Approximate values from a learned model for real and hypothetical materials (not calculations).

With ML-r2SCAN with HSE06 band edges, we obtain for a Ga-on-Ge substitution in GeSe3 in Cmce, No. 64 (Δμ at the growth limit of lowest defect ΔH_f) (remark: further charges may be stable) a formation energy with Fermi level in mid gap of 0.37 eV.

Calculations on V_F migration in FKSe2Th in P21/m, No. 11 (ion charge: -1, path: the easiest) with ML-HSE06 on a learned potential's paths yield a migration barrier of 0.89 eV.

Calculations on a Ga(010) coating on β-YF3-structured YF3(010) with ML-r2SCAN+rVV10 with HSE06 band edges yield an electron barrier of 4.06 eV.

With ML-r²SCAN, we obtain for Ta2O5-Al2O3-SiO2 glass (molar ratio 41.5:28:30.5) (remark: a learned potential made the glass) a predicted gap with tail states of 3.73 eV.

With ML-r2SCAN with HSE06 band edges, we obtain for a W-on-Nb substitution in Cu9Nb3S4Se8 in Cmcm, No. 63 (remark: further charges may be stable) a transition level above valence band (+1/0) of 1.32 eV.

Calculations on the Au2Ga–Si(001) interface, with F segregated at the interface with ML-r²SCAN yield an interface energy of -0.24 J/m².

With ML-r2SCAN+U+rVV10, we obtain for the (210) As2MnO4 surface in P42/mbc, No. 135 a surface energy of 0.52 J/m2.

With ML-r2SCAN+U, we obtain for CuFeMo2O8 in C2/c, No. 15 a hole mass of 9.3 m_e.

With ML-r2SCAN+rVV10, we obtain for Bi(0001) on NaCl(001) (rock salt structure) (remark: this method failed a lab check) a work of separation of 0.21 J/m².

With ML-r²SCAN, we obtain for a pair of Ca_Se and Se_Ca antisite defects in CaCoOSe in P63mc, No. 186 (charge: 0) an energy to exchange two nearby atoms of 7.85 eV.

Calculations on CdZn4O4Te in P212121 with ML-r²SCAN (remark: without LO-TO splitting) yield a top optical phonon of 560 cm-1.

With ML-r²SCAN, we obtain for Al9Co6PtY in P3m1, No. 156 a plasma frequency of 3.11 eV.

Calculations on Ag2Li2Te4Ti in C222, No. 21 with ML-G0W0 with spin-orbit coupling yield a predicted band gap of 1.85 eV.

Calculations on SiO2-B2O3-MgO glass (molar ratio 56.6:25.8:17.6) with ML-r2SCAN with HSE06's shift (remark: a learned potential made the glass; this method failed a lab check) yield a predicted Tauc gap of 7.29 eV.

With ML-r2SCAN+rVV10, we obtain for monolayer SnS on Rh(111) a unrelaxed work of separation of 2.05 J/m².

With ML-r2SCAN+rVV10, we obtain for AlSiSe in bilayer form (remark: this method failed a lab check) a work of separation of 0.241 J/m².